Task: estimate the ML-r2SCAN meta-GGA result for YSc3Hf2N6 [C2/m].
Answer: interband ε2 (0.75 eV) 1.65

Q: What does ML-r2SCAN meta-GGA give for monoclinic AuGa2La8 [C2/m]?
A: The interband ε2 (0.75 eV) is 62.

Q: What does ML-r2SCAN meta-GGA give for monoclinic MgPt2Sc2Zn3 [Cm]?
A: The interband ε2 (0.75 eV) is 53.

Task: estimate the ML-r2SCAN meta-GGA result for monoclinic Sb2Se15Ta3Y5 [P2/c].
Answer: interband ε2 (0.75 eV) 5.6

Task: estimate the ML-r²SCAN+rVV10 result for monoclinic Au6Bi4In2Pt3Sr6 [C2/m].
Answer: interband ε2 (0.75 eV) 28.6

Q: What does ML-r2SCAN meta-GGA give for trigonal CuZn6 [P3121]?
A: The interband ε2 (0.75 eV) is 33.5.

Task: estimate the ML-r²SCAN+rVV10 result for monoclinic IrNiSe4 [P2/m].
Answer: interband ε2 (0.75 eV) 34.8

Q: What does ML-r2SCAN meta-GGA give for Au5SnSb2 [P-3m1]?
A: The interband ε2 (0.75 eV) is 69.

Q: What does ML-r²SCAN+U give for Ca2NiCuO6 [I4/m]?
A: The interband ε2 (0.75 eV) is 16.6.

Q: What does ML-r2SCAN meta-GGA give for orthorhombic CaIn2Pd [Cmcm]?
A: The interband ε2 (0.75 eV) is 37.5.

Task: estimate the ML-r²SCAN+rVV10 result for orthorhombic La2PuS2Te2 [Pba2].
Answer: interband ε2 (0.75 eV) 8.9

Task: estimate the ML-r2SCAN meta-GGA result for orthorhombic La3NiZn3 [Imm2].
Answer: interband ε2 (0.75 eV) 64

Task: estimate the ML-r2SCAN meta-GGA result for La4CaPt5 [P4/mmm].
Answer: interband ε2 (0.75 eV) 8.3

Q: What does ML-r2SCAN meta-GGA give for orthorhombic As4LaY3 [Cmmm]?
A: The interband ε2 (0.75 eV) is 3.75.

Q: What does ML-r2SCAN meta-GGA give for trigonal AuCuHgPd5Y [P3m1]?
A: The interband ε2 (0.75 eV) is 47.3.

Q: What does ML-r2SCAN meta-GGA give for LaMg4Ga2 [P42/mnm]?
A: The interband ε2 (0.75 eV) is 49.8.

Q: What does ML-r2SCAN meta-GGA give for Tm4SrY5 [P4/mmm]?
A: The interband ε2 (0.75 eV) is 34.8.

Q: What does ML-r2SCAN meta-GGA give for tetragonal HfPSi [P4/nmm]?
A: The interband ε2 (0.75 eV) is 17.3.

Task: estimate the ML-r2SCAN meta-GGA result for CuTl2Se4 [Fd-3m].
Answer: interband ε2 (0.75 eV) 14.7

Q: What does ML-r2SCAN meta-GGA give for tetragonal AgBaFe2P [I4mm]?
A: The interband ε2 (0.75 eV) is 26.4.

Q: What does ML-r2SCAN meta-GGA give for orthorhombic GeMn5Rh3Ru3 [Cmmm]?
A: The interband ε2 (0.75 eV) is 57.

Q: What does ML-r2SCAN meta-GGA give for tetragonal Ca2Cu7Pd [P-4m2]?
A: The interband ε2 (0.75 eV) is 49.6.

Task: estimate the ML-r2SCAN meta-GGA result for V4Al3 [I4/mmm].
Answer: interband ε2 (0.75 eV) 29.5

Q: What does ML-r2SCAN meta-GGA give for tetragonal FeIn2Ir4Mn [P4/mmm]?
A: The interband ε2 (0.75 eV) is 17.8.

Task: estimate the ML-r²SCAN+rVV10 result for tetragonal La2NSiSr [P4/mmm].
Answer: interband ε2 (0.75 eV) 10.3

Task: estimate the ML-r²SCAN+rVV10 result for monoclinic As3C2S2 [C2/m].
Answer: interband ε2 (0.75 eV) 5.6

Task: estimate the ML-r2SCAN meta-GGA result for rhombohedral Ga2Li4Mg [R-3m].
Answer: interband ε2 (0.75 eV) 22.5

Task: estimate the ML-r2SCAN meta-GGA result for Sr4Cu2SiSn8 [P-6m2].
Answer: interband ε2 (0.75 eV) 34.2

Q: What does ML-r2SCAN meta-GGA give for SrTaO3 [Pm-3m]?
A: The interband ε2 (0.75 eV) is 0.260.

Task: estimate the ML-r2SCAN meta-GGA result for Mg3NiB12C [P-3m1].
Answer: interband ε2 (0.75 eV) 15.1

Q: What does ML-r2SCAN meta-GGA give for tetragonal CuGe4La2Ni3 [I41/a]?
A: The interband ε2 (0.75 eV) is 31.9.

Task: estimate the ML-r²SCAN+rVV10 result for hexagonal La4Mg6P3Rh6Y6 [P-6m2].
Answer: interband ε2 (0.75 eV) 44.8